{"formula": "Pt15Sc16RuO56", "sg": "R-3m", "case": "Eu on Pt's site", "xc": "ML-DD-RSH-CAM", "remark": "further charges may be stable", "transition level ε(+/0) measured from the VBM [eV]": 0.8}
{"formula": "CaMgCl2O2", "sg": "P-3m1", "xc": "ML-r2SCAN and r2SCAN+rVV10", "εs": 7}
{"formula": "Na2TaNbO4", "sg": "Pm", "xc": "ML-evGW0", "predicted bandgap energy [eV]": 1.7}
{"formula": "K2CeMnO4", "sg": "P2/m", "case": "(001) surface", "xc": "ML-r2SCAN+U", "surface energy per unit area [J/m2]": 0.5}
{"formula": "CdS (0001) covered by TaNi3", "xc": "ML-r2SCAN", "interfacial energy per unit area (γ_int) [J/m2]": 0.9}
{"formula": "MnO2", "sg": "Pa-3", "case": "temperature: 300 K", "xc": "ML-r2SCAN", "isotopically pure lattice thermal conductivity [W/(m·K)]": 39}
{"formula": "Ga3NbO6", "sg": "R-3", "case": "(101) facet", "xc": "ML-r2SCAN+U", "surface energy per unit area [J/m2]": 0.6}
{"formula": "BaLaCuTeS2", "sg": "Pnma", "xc": "ML-r2SCAN+rVV10", "hole effective mass [mₑ]": 0.9}
{"formula": "junction between InxAl1−xAs (x = 0.125) and GaAs grown on InAs(001)", "xc": "ML-HSE06+SOC", "remark": "this method failed a lab check", "Ec(second layer) - Ec(first layer) [eV]": -0.6}
{"formula": "GaAs (001) covered by Pt3Ga", "xc": "ML-r2SCAN", "interfacial energy per unit area (γ_int) [J/m2]": 0.4}
{"formula": "melt-quenched amorphous Al2O3–ZnO–ZrO2–SnO2 (15.6 mol% Al2O3, 28.9 mol% ZnO, 27.7 mol% ZrO2, 27.7 mol% SnO2)", "xc": "ML-r2SCAN", "remark": "a learned potential made the glass", "εs": 15}
{"formula": "melt-quenched amorphous Sb31Te25Se44 (at.%)", "xc": "ML-r2SCAN+rVV10", "remark": "a learned potential made the glass", "formation energy [eV per atom]": -0.1}
{"formula": "Hf3Ta4Nb8In3", "sg": "Fdd2", "xc": "ML-r2SCAN", "plasma frequency [eV]": 2.9}
{"formula": "Si3N4 (10-10) [P6_3/m] covered by Na2O (110) [Fm-3m]", "xc": "ML-r2SCAN+rVV10 with HSE06 band edges", "Ev(film) - Ev(substrate) [eV]": -1.0}
{"formula": "MnCo4Ga3", "sg": "R-3m", "case": "(0001) facet", "xc": "ML-RPBE", "energy of oxygen adsorption with the revised Perdew–Burke–Ernzerhof (RPBE) functional [eV]": -0.1}
{"formula": "film of Ti (0001) [P6_3/mmc] on RhF3 (10-14) [R-3c]", "xc": "ML-r2SCAN+rVV10 with HSE06 band edges", "remark": "this method failed a lab check", "Schottky barrier to the conduction band [eV]": 1.2}
{"formula": "Ni3Cr/HfSiO4, interfacial oxygen 2 nm⁻²", "xc": "ML-r2SCAN", "remark": "a learned potential made the glass; this method failed a lab check", "effective work function [eV]": 4.8}
{"formula": "Sr8Ga8O19", "sg": "Cm", "xc": "ML-r2SCAN", "incompressibility [GPa]": 95}
{"formula": "melt-quenched amorphous Ga18Ge16Sb9Se33S24 (at.%)", "xc": "ML-r2SCAN+D3", "remark": "a learned potential made the glass", "formation energy [eV per atom]": -0.4}
{"formula": "HfTi4InGaC3", "sg": "R3m", "case": "(11-20) surface", "xc": "ML-r2SCAN+rVV10", "surface energy per unit area [J/m2]": 2.5}
{"formula": "Ba2Mg2Ta4SiGe8", "sg": "P4/mmm", "xc": "ML-PBEsol", "shear modulus of elasticity [GPa]": 47}
{"formula": "ordered GaP0.25As0.75", "sg": "P1", "xc": "ML-r2SCAN+rVV10", "εs": 13}
{"formula": "KCaHgCl5", "sg": "C2/c", "xc": "ML-r2SCAN+rVV10", "predicted bandgap energy [eV]": 3.4}
{"formula": "body-centered cubic Ta", "case": "single yttrium impurity atom", "xc": "ML-r2SCAN", "E_sol relative to the pure solute element [eV]": 2.1}